Machine-learning estimates, not calculations

P42/mnm V8N(100) on P6/mmm TaB2(10-12); ML-r2SCAN+rVV10; W_sep 5.12 J/m2
KNbO3(100) [Amm2]/NaTmS2(10-14) [R-3m] interface; ML-r2SCAN+rVV10; W_sep 0.46 J/m2
SiTe2(10-10) [P-3m1]/YF3(101) [Pnma] interface; ML-r2SCAN+rVV10 (remark: this method failed a lab check: work of separation); W_sep 0.21 J/m2
Cr2AlC(10-10) [P6_3/mmc]/Ti(10-10) [P6_3/mmc] interface; ML-r2SCAN+rVV10; W_sep 3.67 J/m2
I4/mcm Hf2Si(001) on P6/mmm ScB2(10-11); ML-r2SCAN+rVV10; W_sep 4.13 J/m2
Ag(111) coating on Si-terminated CoSi(111); ML-r2SCAN+rVV10 (remark: this method has passed no lab check, and failed one on pairs that react); W_sep 2.37 J/m2
KBr(100) [Fm-3m]/NiSi3P4(100) [I-42m] interface; ML-r2SCAN+rVV10; W_sep 0.23 J/m2
P-4m2 InGaAs2(112) [zincblende (110)] on I-42m Cu2CdSnS4(001); ML-r2SCAN+rVV10; W_sep 0.42 J/m2
NbN(10-10) [P-6m2]/CrB(111) [Cmcm] interface; ML-r2SCAN+rVV10; W_sep 2.55 J/m2
MoSi2(001) [I4/mmm]/HfS2(0001) [P-3m1] interface; ML-r2SCAN+rVV10 (remark: this method failed a lab check: work of separation); W_sep 0.68 J/m2
TbMg(100) [Pm-3m]/CaNb2O4(010) [Pbcm] interface; ML-r2SCAN+rVV10 (remark: this method failed a lab check: work of separation); W_sep 1.58 J/m2
TaGe2(0001) [P6_222]/InP(111)B [F-43m] interface; ML-r2SCAN+rVV10 (remark: this method failed a lab check: work of separation); W_sep 1.82 J/m2
Rh(100) [Fm-3m]/LaCuO3(01-12) [R-3c] interface; ML-r2SCAN+rVV10; W_sep 3.97 J/m2
Ni3Sn4(001) [C2/m]/WC(10-10) [P-6m2] interface; ML-r2SCAN+rVV10; W_sep 2.96 J/m2
CoSi(100) [P2_13]/BaHBr(001) [P4/nmm] interface; ML-r2SCAN+rVV10 (remark: this method failed a lab check: work of separation); W_sep 0.7 J/m2
NiMnSb(111) [F-43m]/Si2N2O(110) [Cmc2_1] interface; ML-r2SCAN+rVV10 (remark: this method failed a lab check: work of separation); W_sep 2.4 J/m2